At the ML-RPBE level, the (100) surface of LiZnBeAlS4 [Pc] shows an adsorption energy of H by RPBE of 1.66 eV. According to ML-r²SCAN, BaCd3Ga8Te2Se8 (100) [Pm] has an adsorption energy of CO by r2SCAN of -0.34 eV. According to an ML model of the study of adsorption in HSE06+D4 (starting from r2SCAN's structures), V8Fe (010) [C2/m] has an adsorption energy of OH by HSE06+D4 of -2.34 eV. At the ML-r²SCAN level, Y2Ru2B2C (021) [C2/m] shows an adsorption energy of H by r2SCAN of -0.99 eV. At the ML-r²SCAN level, MgPd2Ga (102) [P4/mmm] shows an adsorption energy of N by r2SCAN of 0.91 eV. At the ML-RPBE level, Ra2Ge (111) [Fm-3m] shows an adsorption energy of OH by RPBE of -1.23 eV. According to an ML model of the study of adsorption in HSE06 (starting from r2SCAN's structures), the (0001) surface of ZrVGe2 [P-3m1] has an adsorption energy of H by HSE06 of -0.84 eV. According to ML-r²SCAN, Y2HfAlN (100) [P4/mmm] has an adsorption energy of O by r2SCAN of -3.53 eV. At the ML-r²SCAN level, PdZn47Ge6 (0001) [P-6] shows an adsorption energy of N by r2SCAN of 0.63 eV. According to ML-BEEF-vdW, on RPBE's structures, TiCr3 (010) [Immm] has an adsorption energy of S by BEEF-vdW of -3.16 eV. According to ML-r²SCAN, Ti3TaRu4 (114) [I4/mmm] has an adsorption energy of CO by r2SCAN of -2.30 eV. At the ML-RPBE level, Hf9Pd4B (10-10) [P63/mmc] shows an adsorption energy of H by RPBE of -1.00 eV. At the ML-r²SCAN level, ruthenium (0001) [P63/mmc] shows an adsorption energy of CH3 by r2SCAN of 0.32 eV. At the ML model of the study of adsorption in HSE06+D4 (starting from r2SCAN+rVV10's structures) level, Ni2TaSi (10-10) [P63/mmc] shows an adsorption energy of S by HSE06+D4 of -2.95 eV. At the ML-r²SCAN level, Sc3O2V2 (10-11) [R-3m] shows an adsorption energy of NH3 by r2SCAN of -1.22 eV. At the ML-RPBE level, the (100) surface of BiRhS [P213] shows an adsorption energy of H by RPBE of 0.01 eV. According to ML-RPBE, Sc2CuSb4 (111) [P-4m2] has an adsorption energy of H by RPBE of 0.01 eV. At the ML-RPBE level, tricobalt tetraselenide (111) [P-42m] shows an adsorption energy of H by RPBE of 0.11 eV. According to ML-RPBE, ZnHfSe2 (111) [Fm-3m] has an adsorption energy of H by RPBE of -0.22 eV. According to an ML model of the study of adsorption in HSE06 (starting from r2SCAN's structures), the (121) surface of Fe4Zn [I4/m] has an adsorption energy of NH3 by HSE06 of -0.85 eV. At the ML-RPBE level, Pd5Bi8 (110) [C2/m] shows an adsorption energy of H by RPBE of 0.36 eV. At the ML model of the study of adsorption in HSE06 (starting from r2SCAN's structures) level, V12SnRh3 (010) [Cmcm] shows an adsorption energy of CO by HSE06 of -2.77 eV. According to ML-r²SCAN, the (130) surface of FeHf2Sb [Cmcm] has an adsorption energy of CO by r2SCAN of -2.43 eV. At the ML-RPBE level, Ba6SrNi2W3O18 (0001) [P-3m1] shows an adsorption energy of H by RPBE of 0.26 eV. According to ML-RPBE, LaAcN2 (0001) [R-3m] has an adsorption energy of H by RPBE of -0.47 eV. At the ML-RPBE level, the (112) surface of ScRuIn [Cmcm] shows an adsorption energy of O by RPBE of -1.42 eV. At the ML-RPBE level, Ba6PtZn2 (001) [P21/c] shows an adsorption energy of CH3 by RPBE of 0.50 eV. At the ML model of the study of adsorption in HSE06+D4 (starting from r2SCAN+rVV10's structures) level, Rb3Mo2O8 (13-1) [C2/m] shows an adsorption energy of CO by HSE06+D4 of -0.87 eV. According to ML-RPBE, LiYbCu2P2 (20-21) [P-3m1] has an adsorption energy of C by RPBE of 3.44 eV. According to ML-RPBE, MnCoIrSi (20-1) [C2] has an adsorption energy of COOH by RPBE of -0.94 eV. At the ML-RPBE level, Th2FeB10 (010) [Pbam] shows an adsorption energy of C by RPBE of 1.74 eV. According to an ML model of the study of adsorption in HSE06+D4 (starting from r2SCAN's structures), V4AsO8 (100) [I-4] has an adsorption energy of O by HSE06+D4 of 0.01 eV.